According to ML-r²SCAN with HSE06 band edges, the In vacancy in hexagonal intermetallic Rb8AuIn11 (P63/m) (under the most favorable growth conditions for the defect) (remark: further charges may be stable) has an E_form (E_F at midgap) of 1.0 eV.
According to ML-HSE06+SOC, the interface of MgS0.125Se0.8125Te0.0625 with In0.5625Al0.4375As, pseudomorphic on InP(001) (remark: this method failed a lab check) has a VBM of MgS0.125Se0.8125Te0.0625 relative to In0.5625Al0.4375As of -1.3 eV.
At the ML-r²SCAN+rVV10 level, monoclinic As3 Bi1 Ca1 In4 Mg3 (Pm) shows an incompressibility of 46 GPa.
According to ML-r²SCAN+rVV10 with HSE06 band edges, tetragonal Sr2Nb5O9(001) on a monoclinic Ga4GeO8(001) substrate, coincidence cell 2 (remark: this method failed a lab check) has an n-type Schottky barrier height of 0.2 eV.
According to ML-r2SCAN meta-GGA, the (001) surface of monoclinic sodium cadmium oxide (Na2Cd2O3) (P21/c) has a specific surface energy of 0.7 J/m2.
According to ML-HSE06 hybrid DFT, cubic gadolinium aluminum fluoride (GdAlF6) (Fm-3m) has an ion-clamped dielectric constant of 1.9.
At the ML-r²SCAN+U level, Lu2TiMn4O12 (R-3m) shows an incompressibility of 179 GPa.
According to ML-HSE06+SOC, the interface of Al0.75Ga0.25As0.4375P0.5625 with Al0.1875Ga0.8125As0.5P0.5, pseudomorphic on Zn0.125Cd0.875Se(001) (remark: this method failed a lab check) has a CBM of Al0.1875Ga0.8125As0.5P0.5 relative to Al0.75Ga0.25As0.4375P0.5625 of 0.0 eV.
At the ML-r²SCAN+rVV10 level, cubic Pb(111) grown on rhombohedral Ti2O3(0001) (remark: this method failed a lab check) shows a work of separation W_sep of 1.3 J/m2.
According to ML-r²SCAN+rVV10, BaSr7In4O12Cl4 (Cm) has a predicted energy gap of 2.5 eV.
According to ML-r²SCAN+rVV10, monoclinic cobalt platinum selenide (CoPtSe4) (C2/m) has a ΔE_f of -0.4 eV atom⁻¹.
According to ML-HSE06 hybrid DFT, NiGa3O3 (P1) has a predicted energy gap of 0.0 eV.